## (001)-oriented AuCuIr9Sc5Ti2 surface (P4/mmm)
ML-r2SCAN results
surface energy per unit area: 2.06 J/m2

## Cr3S12Sc2 (P321)
ML-r2SCAN results
shear modulus: 18.7 GPa

## BaPd2Sn2 (C2/m)
ML-r2SCAN results
plasma frequency: 4.26 eV

## ordered In0.5Ga0.5KCl4 (P-3m1)
ML-r²SCAN+rVV10 results
hole effective mass: 3.6 m0

## Ac6Fe6PtTe5Zr3 (R3m)
ML-r2SCAN results
plasma frequency: 1.43 eV

## BeN2Si (Cmce), neutral Si vacancy defect, Si-rich regime
ML-r2SCAN results
defect formation energy: 10.29 eV

## (100)-oriented HgO3Ru surface (Cmc21)
an ML model of the study of adsorption in HSE06+D4 (starting from r²SCAN+rVV10's structures) results
HSE06-D4 E_ad of O: 2.86 eV

## AtH3LiN (P21)
ML-r²SCAN+rVV10 results
formation energy from the elements: -0.65 eV atom⁻¹

## K3PtH5 (P4/mbm)
ML-r2SCAN results
total (electronic + ionic) dielectric constant: 8.2

## BaGa2O4 (P21/m), (10-1) surface, from the bulk band edges
ML-HSE06 results
VBM depth below vacuum: 5.88 eV

## amorphous La41Al41Si18 oxide
ML-r2SCAN results
remark: a learned potential made the glass
predicted gap with tail states: 4.27 eV

## Li24Zr6O19(O2)5 (P1), O migration by the interstitial mechanism, path: the easiest
ML-r²SCAN on a learned potential's paths results
activation barrier for hopping: 1.22 eV